compound	symmetry	case	theory	remark	result
monoclinic rubidium mercury bromide (RbHg3Br7)	C2/m	absolute temperature 300 K	ML-r²SCAN+rVV10	-	isotopically pure κph 0.289 W m⁻¹ K⁻¹
tetragonal Pd	I41/amd	dilute solid solution of manganese	ML-DFT-r2SCAN	-	solution energy E_sol (elemental solute reference) -1.66 eV
tetragonal silver cadmium oxide (Ag2CdO4)	I41/a	H at an interstitial site (H_i)	ML-DD-RSH-CAM	further charges may be stable	ε(+/0) − Ev 2.03 eV
tetragonal C1 Hf5 N4	I4/mmm	-	ML-DFT-r2SCAN	-	plasma energy ħω_p (r2SCAN) 7.44 eV